ML-r2SCAN+rVV10 shifted to the HSE06 gap gives CdCl₂ (cadmium chloride) in #166 a refractive index along the c axis at 589 nm of 1.86.